## tantalum pentoxide (#15), migration of the O vacancy, ion charge: -2, path: the easiest
ML-r2SCAN on a learned potential's paths results
E_m: 1.32 eV

## Ba₂SrO₃ (#164), T/K = 300
ML-r²SCAN results
monoisotopic lattice thermal conductivity: 2.75 W/mK

## PC₂ (#96)
ML-r2SCANh results
ion-clamped dielectric constant: 6.12

## CdS/In0.9375Ga0.0625As0.125P0.875 on InP(110)
ML-HSE06 + spin-orbit coupling results
remark: this method failed a lab check
E_c(In₀.₉₃₇₅Ga₀.₀₆₂₅As₀.₁₂₅P₀.₈₇₅) - E_c(CdS): 0.15 eV